Estimates, from a fitted model

For each compound: ML-estimated Knoop hardness [HV]; ML-estimated bulk modulus [GPa]; ML-estimated formation enthalpy [eV atom⁻¹]; ML-estimated fusion temperature [kelvin]; ML-estimated isotropic shear modulus [GPa]
LiSi₆Pd₆, 800 152 -0.55 1320 56
SrAs₃, 320 41.4 -0.63 1198 24
Al2.25Ga0.75Ni2, 1200 136 -0.57 1459 80
Hf0.88Ti0.12C, 2900 240 -1.06 3810 190
CoGeS, 800 128 -0.41 1321 90
MgP₆Pt₆, 794 178 -0.59 1367 49
LiRhSnPd, 400 141 -0.65 1501 52
NiSnMn, 400 90 -0.22 1260 44
Mg₅Zn₈, 430 59 -0.12 853 32
Mn₀.₈₆Fe₀.₁₄ZrO₃ (R3̄), 736 160 -3.04 1906 66
Pt₂AlSn₂ (Cmmm), 644 140 -0.67 1332 44
Rb₀.₂Ag₀.₈F, 90 48.2 -1.46 749 11
P7Ru6, 1100 213 -0.61 1685 110
MoTiZr, 370 135 -0.12 1793 39
Co1.3Cr0.7FeGe, 678 190 -0.21 1432 79
MoNiC₂, 1600 272 -0.05 1851 140